Estimated by a model fitted to DFT

Formula; Theory; Work per unit area to separate the interface into two free surfaces [J m⁻²]
Ag(111)/LuIr2(110) junction; surrogate r²SCAN+rVV10; 2.68
Ir3Si(110)/Fe3Al2Si4(001) junction; surrogate r²SCAN+rVV10; 6.14
hexagonal Co(10-10)/AlB2(10-11) junction; surrogate r²SCAN+rVV10; 4.24
Si(100)/CdP2(100) junction; surrogate r²SCAN+rVV10; 1.68